| compound | symmetry | theory | ΔE_N (RPBE) [eV] |
|---|---|---|---|
| Cu10YBa(111) | Pmmm | ML-RPBE | -0.05 |